Machine-learning estimates, not calculations

With estimated HSE06, we obtain for a nearest-neighbor pair of substitutional Nb on the Si sublattice and substitutional B on the Si sublattice in alpha-quartz SiO2 (space group P3221) a binding energy (positive if they attract) (B_Si(-1) + Nb_Si(-1) → B_Si–Nb_Si(-2)) of -0.49 eV.
With ML-estimated HSE06, we obtain for Ba at a site normally held by La directly beside substitutional N on the O site in A-type La2O3 a charge-conserving binding energy for Ba_La(-1) + N_O(-1) → Ba_La–N_O(-2) of -0.23 eV.
With estimated HSE06, we obtain for the nearest-neighbour configuration of F substituting for O and the Mg_Y substitutional defect in bixbyite Y2O3 a binding energy (positive if they attract) (F_O(+1) + Mg_Y(0) → F_O–Mg_Y(+1)) of 0.35 eV.
Calculations on Lu in place of one Al atom paired with Sr in place of one La atom in rhombohedral LaAlO3 with estimated HSE06 yield a fixed-charge binding energy for Lu_Al(+1) + Sr_La(-1) → Lu_Al–Sr_La(0) of 0.27 eV.
With ML-predicted HSE06, we obtain for P at a site normally held by Ge adjacent to one K atom in an interstitial position in germanium a binding energy (positive if they attract) (between neutral defects) of 0.13 eV.
Calculations on P replacing an As atom next to an Y atom occupying an In site in CuAu-type InGaAs2 (an ordered alloy) with ML-HSE06 yield a binding energy associated with P_As(0) + Y_In(0) → P_As–Y_In(0) of 0.08 eV.
Calculations on Re on In's site next to Si on In's site in bixbyite In2O3 with ML-estimated HSE06 yield a binding energy evaluated at the host's own trapped hole's level of -0.5 eV.
Calculations on Li on the Ga sublattice directly beside Ta substituting for Ga in beta-Ga2O3 (space group C2/m) with ML-predicted HSE06 yield a binding energy for E_F pinned at mid-gap of 2.03 eV.
Calculations on a single Al atom replacing Sr next to Cd at a site normally held by Sr in tetragonal SrTiO3 (space group I4/mcm) with surrogate HSE06 yield a pair binding energy at total charge +1 of 0.04 eV.
Calculations on As on N's site next to Li on Al's site in wurtzite AlN with ML-estimated HSE06 yield a binding energy for As_N(+3) + Li_Al(+1) → As_N–Li_Al(+4) of 5.48 eV.
Calculations on substitutional Sc on the Si site with the Ag-on-Si substitution as its nearest neighbour in hafnon, HfSiO4 with ML-HSE06 yield a reaction energy gain for Ag_Si(-3) + Sc_Si(-1) → Ag_Si–Sc_Si(-4) of -0.9 eV.
Calculations on Be replacing a Ge atom next to a missing Ge atom in rutile GeO2 with estimated HSE06 yield a binding energy of the neutral pair of 1.67 eV.